Estimates from a network trained on simulations for materials that may not exist (not first-principles results)

## glassy Ti0.69Al0.31Ox
ML-r2SCAN+rVV10 results
remark: a learned potential made the glass
mass per unit volume: 3.73 g/cm³

## glassy Si0.38Sn0.33Zn0.29Ox
ML-r2SCAN+rVV10 results
remark: a learned potential made the glass
mass per unit volume: 4.57 g/cm³

## amorphous Ge10Se52Te38
ML-r2SCAN+rVV10 results
remark: a learned potential made the glass
mass per unit volume: 4.90 g/cm³

## amorphous Zr52Ti43Hf5
ML-r²SCAN results
remark: a learned potential made the glass
mass per unit volume: 6.18 g/cm³

## amorphous In58B32Ni6Sn4 oxide
ML-r2SCAN+rVV10 results
remark: a learned potential made the glass
mass per unit volume: 5.66 g/cm³

## amorphous Ca69Ge22Co9 oxide
ML-r2SCAN+rVV10 results
remark: a learned potential made the glass
mass per unit volume: 3.60 g/cm³

## amorphous Hf61Si21Ta18 oxide
ML-r2SCAN+rVV10 results
remark: a learned potential made the glass
mass per unit volume: 7.55 g/cm³

## glassy hafnium gallium oxynitride (Hf0.89Ga0.11O0.854N0.727)
ML-r2SCAN+rVV10 results
remark: a learned potential made the glass
mass per unit volume: 9.65 g/cm³

## amorphous W36Mo64
ML-r²SCAN results
remark: a learned potential made the glass
mass per unit volume: 13.25 g/cm³

## glassy Ge0.58Bi0.42Ox
ML-r2SCAN+rVV10 results
remark: a learned potential made the glass
mass per unit volume: 6.26 g/cm³

## amorphous Mg74Bi22Ta4 oxide
ML-r2SCAN+rVV10 results
remark: a learned potential made the glass
mass per unit volume: 5.25 g/cm³

## glassy aluminum hafnium scandium oxynitride (Al0.58Hf0.29Sc0.13O0.964N0.454)
ML-r2SCAN+rVV10 results
remark: a learned potential made the glass
mass per unit volume: 5.56 g/cm³

## glassy Zr0.51Ta0.49Ox
ML-r2SCAN+rVV10 results
remark: a learned potential made the glass
mass per unit volume: 6.78 g/cm³

## amorphous Zr48Si35Al9Sn8 oxide
ML-r2SCAN+rVV10 results
remark: a learned potential made the glass
mass per unit volume: 4.20 g/cm³

## amorphous Co71Cr6Zr23
ML-r²SCAN results
remark: a learned potential made the glass
mass per unit volume: 8.08 g/cm³

## melt-quenched amorphous Fe–Ca–P (72 at.% Fe, 14 at.% Ca and 14 at.% P)
ML-r²SCAN results
remark: a learned potential made the glass
mass per unit volume: 5.74 g/cm³